Surrogate-model predictions

Crystal, Symmetry, Case, Method, Result
alpha-quartz SiO2, P3221, Be_Si-Fe_Si complex, estimated HSE06, binding energy for Be_Si(-2) + Fe_Si(-1) → Be_Si–Fe_Si(-3) -1.79 eV
wurtzite ZnO, -, Zn at an interstitial site adjacent to substitutional Ta on the Zn site, estimated HSE06, binding energy of the +4 complex -1.67 eV
bixbyite In2O3, -, Ge_In-Co_i pair, surrogate HSE06, neutral complex dissociation energy -0.16 eV
w-AlN, -, nearest-neighbour pair of Y occupying one Al site and Na on the Al sublattice, ML-HSE06, reaction energy gain for Na_Al(+1) + Y_Al(0) → Na_Al–Y_Al(+1) 0.22 eV
fluorite CeO2, -, Be in place of one Ce atom next to W on the Ce site, ML-predicted HSE06, charge-conserving binding energy for Be_Ce(-2) + W_Ce(0) → Be_Ce–W_Ce(-2) 0.55 eV
"crystalline InGaZnO4, with Ga and Zn ordered in rows", -, V_In vacancy beside Zn in place of one O atom, ML-HSE06, binding energy (positive if they attract) (Zn_O(+3) + v_In(0) → Zn_O–v_In(+3)) 5.7 eV
Si-I, -, palladium in place of one silicon atom paired with a chlorine atom at an interstitial site, estimated HSE06, fixed-charge binding energy for Pd_Si(-1) + Cl_i(+1) → Pd_Si–Cl_i(0) 1.25 eV
zinc-blende ZnTe, -, V_Te-Mn_i complex, ML-estimated HSE06, binding energy of the complex formed via v_Te(0) + Mn_i(0) → v_Te–Mn_i(0) 1 eV
ferroelectric orthorhombic HfO2, -, Mo_Hf-H_i complex, ML-estimated HSE06, neutral complex dissociation energy 1.41 eV
diamond-cubic Ge, Fd-3m, Ga_Ge substitutional defect and Ca on the Ge sublattice on neighbouring sites, ML-estimated HSE06, association energy for Ca_Ge(0) + Ga_Ge(-1) → Ca_Ge–Ga_Ge(-1) 0.5 eV
β-Si3N4, P63/m, O atom occupying a N site next to a Sr_Si substitution, estimated HSE06, binding energy of the neutral pair 5 eV
zinc-blende InP, -, As_In-K_i complex, ML-predicted HSE06, energy gain upon As_In(0) + K_i(+1) → As_In–K_i(+1) 0.43 eV
"hafnon, HfSiO4", -, complex of a single Si vacancy and the Ta_Si substitutional defect at nearest-neighbour separation, ML-predicted HSE06, fixed-charge binding energy (q = 0) 0.97 eV
wurtzite GaN, -, "nearest-neighbor pair of an extra, interstitial Be atom and Sn on the Ga site", estimated HSE06, neutral-state association energy 0.06 eV
cubic Y2O3, Ia-3, N_O-S_O pair, ML-predicted HSE06, energy gain upon N_O(+4) + S_O(+2) → N_O–S_O(+6) -0.55 eV
hexagonal La2O3, -, Cl on O's site next to F on O's site, surrogate HSE06, binding energy (positive if they attract) (Cl_O(-1) + F_O(-1) → Cl_O–F_O(-2)) 0.38 eV